Estimates from a network trained on simulations for known or invented materials (not simulated directly).

| crystal | space group | theory | remark | result |
|---|---|---|---|---|
| B2Cu3O6 | P-1, no. 2 | ML-r2SCAN+U | - | average electron effective mass 11.9 m_e |
| monolayer PdS2 on Rh(111) | - | ML-r2SCAN+rVV10 with HSE06 band edges | this method failed a lab check | Schottky barrier Φ_n 0.80 eV |
| Br6HfNa2 | Fm-3m, no. 225 | ML-DFT-HSE06 | - | predicted band gap 4.18 eV |
| Ti2Al3Ga3Co2Ni2 | P2 | ML-DFT-r2SCAN | - | ħω_p 1.98 eV |